Surrogate-model predictions

Compound, Symmetry, System, Theory, Remark, Result
4H-SiC, -, vanadium substituting for C next to Na at an interstitial site, ML-predicted HSE06, shallow levels aren't counted, (+1/0) charge transition level above the VBM 2.11 eV
monoclinic HfO2, P21/c, Na_Hf-S_O complex, ML-HSE06, -, binding energy (positive if they attract) (Fermi level at the conduction band's bottom) 0.67 eV
m-ZrO2, -, B in place of one Zr atom paired with Mn replacing a Zr atom, ML-HSE06, -, energy gain upon B_Zr(-1) + Mn_Zr(-1) → B_Zr–Mn_Zr(-2) 0.21 eV
α-Al2O3, -, P interstitial in the +3 charge state, surrogate r2SCAN, -, migration enthalpy 2.85 eV
HfZrO4, Pc, "Mg-on-Zr substitution adjacent to the Mg_Zr substitutional defect, an ordered alloy", ML-estimated HSE06, shallow levels aren't counted, ε(-2/-4) − E_V 1.86 eV